Output of a DFT surrogate for known or invented materials (not simulated directly):

Task: estimate the ML-r²SCAN+rVV10 result for cubic CoSi2(111) grown on zinc-blende BN(111)B, lattice match 2.
Answer: interface dipole potential step ΔV -0.05 eV

Q: What does ML-r²SCAN+rVV10 give for tetragonal PdSe(001) grown on B3 BeTe(110)?
A: The interface dipole potential step ΔV is 0.31 eV.

Task: estimate the ML-r²SCAN+rVV10 result for rhombohedral SrSn2As2(0001) grown on cuprite Cu2O(110).
Answer: interface dipole potential step ΔV -0.41 eV

Q: What does ML-r²SCAN+rVV10 give for Pm-3m HoMg(111) on R-3c AlF3(0001)?
A: The interface dipole potential step ΔV is -2.72 eV.

Task: estimate the ML-r²SCAN+rVV10 result for F-43m InP(110) on Fm-3m MgSe(100).
Answer: interface dipole potential step ΔV 0.66 eV

Task: estimate the ML-r²SCAN+rVV10 result for rhombohedral Sr2NBr(0001) grown on orthorhombic GdAlO3(110).
Answer: interface dipole potential step ΔV -0.28 eV

Q: What does ML-r²SCAN+rVV10 give for trigonal HfS2(0001) grown on monoclinic YTaO4(001)?
A: The interface dipole potential step ΔV is -0.16 eV.

Task: estimate the ML-r²SCAN+rVV10 result for monoclinic AlWO4(20-1) grown on tetragonal CdSnP2(110).
Answer: interface dipole potential step ΔV 0.63 eV

Task: estimate the ML-r²SCAN+rVV10 result for rhombohedral Al2O3(01-12) grown on tetragonal AlGaAs2(112) [zincblende (110)].
Answer: interface dipole potential step ΔV -1.31 eV

Task: estimate the ML-r²SCAN+rVV10 result for Fd-3m ZnGa2O4(110) on I-4 Cu2ZnSnS4(100).
Answer: interface dipole potential step ΔV -0.09 eV

Task: estimate the ML-r²SCAN+rVV10 result for tetragonal TiSb2(101) grown on InSe(0001) (P-6m2).
Answer: interface dipole potential step ΔV -0.15 eV

Task: estimate the ML-r²SCAN+rVV10 result for triclinic HfZrO4(101) [baddeleyite (-101)] grown on trigonal La2O3(0001).
Answer: interface dipole potential step ΔV 0.93 eV

Q: What does ML-r²SCAN+rVV10 give for Fm-3m PbSe(100) on R-3m YOF(0001)?
A: The interface dipole potential step ΔV is 0.14 eV.

Task: estimate the ML-r²SCAN+rVV10 result for I41/amd Mo2N(001) on R-3m BaSiF6(10-10).
Answer: interface dipole potential step ΔV 0.56 eV

Task: estimate the ML-r²SCAN+rVV10 result for tetragonal ThOTe(001) grown on cubic GaN(110).
Answer: interface dipole potential step ΔV -0.43 eV

Task: estimate the ML-r²SCAN+rVV10 result for P21/c Pb2O3(10-1) on Fm-3m Mg2Sn(110).
Answer: interface dipole potential step ΔV 0.75 eV

Q: What does ML-r²SCAN+rVV10 give for hexagonal NiAs(10-10) grown on cubic InAs(110)?
A: The interface dipole potential step ΔV is 0.51 eV.

Q: What does ML-r²SCAN+rVV10 give for Fm-3m LiF(100) on Fm-3m NaF(100)?
A: The interface dipole potential step ΔV is 0.38 eV.

Q: What does ML-r²SCAN+rVV10 give for cubic BeS(110) grown on orthorhombic SrHfO3(010)?
A: The interface dipole potential step ΔV is 1.86 eV.

Task: estimate the ML-r²SCAN+rVV10 result for orthorhombic SnS(100) grown on B3 BeTe(110).
Answer: interface dipole potential step ΔV 0.05 eV

Task: estimate the ML-r²SCAN+rVV10 result for Pnma TlAgTe(100) on P42/mnm TiO2(101).
Answer: interface dipole potential step ΔV -0.52 eV

Q: What does ML-r²SCAN+rVV10 give for Im-3m W(110) on Pmna PdP2O6(210)?
A: The interface dipole potential step ΔV is -2.43 eV.

Q: What does ML-r²SCAN+rVV10 give for cubic ZnS(100) grown on monoclinic In2Ge2O7(110)?
A: The interface dipole potential step ΔV is 0.01 eV.

Q: What does ML-r²SCAN+rVV10 give for tetragonal TiAl(101) grown on cubic CaTe(100)?
A: The interface dipole potential step ΔV is 1.25 eV.

Task: estimate the ML-r²SCAN+rVV10 result for TaN(11-20) (P-62m) grown on cubic AlP(100).
Answer: interface dipole potential step ΔV 0.09 eV

Task: estimate the ML-r²SCAN+rVV10 result for cubic KCl(100) grown on BaAgAs(10-10) (P63/mmc).
Answer: interface dipole potential step ΔV -1.09 eV

Task: estimate the ML-r²SCAN+rVV10 result for orthorhombic SrBi2Ta2O9(100) grown on rhombohedral AgScO2(01-12).
Answer: interface dipole potential step ΔV 1.41 eV

Task: estimate the ML-r²SCAN+rVV10 result for hexagonal Ti2AlC(0001) grown on hexagonal AlN(10-10).
Answer: interface dipole potential step ΔV 1.27 eV

Q: What does ML-r²SCAN+rVV10 give for rhombohedral Ba2NF(0001) grown on rhombohedral InSe(0001)?
A: The interface dipole potential step ΔV is -1.38 eV.

Task: estimate the ML-r²SCAN+rVV10 result for orthorhombic WTe2(001) grown on cubic Ge(100).
Answer: interface dipole potential step ΔV -0.02 eV

Task: estimate the ML-r²SCAN+rVV10 result for orthorhombic LaGaO3(001) grown on rhombohedral RbHoSe2(10-14), lattice match 3.
Answer: interface dipole potential step ΔV 0.07 eV

Q: What does ML-r²SCAN+rVV10 give for tetragonal AlInP2(100) [zincblende (110)] grown on tetragonal NbO2(100)?
A: The interface dipole potential step ΔV is 1.05 eV.